All values below are estimates from a machine-learned model of what the named method would give, not calculations or measurements. Some random noise has been added.

The ML-HSE06 value of the neutral-pair binding energy (positive when the pair is more stable than its separate neutral parts) for an interstitial Ru atom adjacent to the Ni_Cd substitutional defect in CdTe (F-43m) is 1.83 eV.
For reference, the ML-HSE06 defect-pair binding energy (all species neutral, positive for attraction) for an extra S atom between lattice sites and the H-on-Sb substitution side by side in zinc-blende GaSb is about 3.4 eV.
We report the ML-HSE06 neutral binding energy (referenced to the two isolated neutral defects, positive if pairing is favoured) for the 1NN complex of Be occupying one Al site with one Cr atom in place of a host Al atom in zinc-blende AlAs as 0.60 eV.
The short answer is that the ML-HSE06 binding energy (separated minus paired, all defects neutral) for a pair of adjacent defects in SiC (F-43m) comprising the C interstitial and Fe occupying one Si site is 2.3 eV.
Property: pair binding energy; system: a complex of the Nb_i defect and Fe on the In sublattice at nearest-neighbour separation in zinc-blende InP (remark: all defects neutral); ML-HSE06 value: about 1.9 eV.
Within the ML-HSE06 approximation, the pair binding energy (neutral charge states, negative if unbound) for an extra B atom between lattice sites and Zr occupying one La site side by side in rhombohedral LaAlO3 takes the value 2.6 eV.
The value we adopt for the ML-HSE06 neutral-state binding energy of the first-neighbour pair formed by the Ti_i defect and Zr on the B sublattice in cubic BN is 1.2 eV.
For a system consisting of the 1NN complex of an extra Na atom between lattice sites with substitutional Ti on the Zn site in ZnO, the ML-HSE06 pair stabilization energy (energy saved by combining two neutral defects into a neutral complex) is 0.4 eV.
Within ML-HSE06, the pair dissociation energy (energy needed to split the neutral pair into isolated neutral defects) for Cu2O (Pn-3m) with the S-on-O substitution sitting right next to Mn at an interstitial site comes to 0.1 eV.
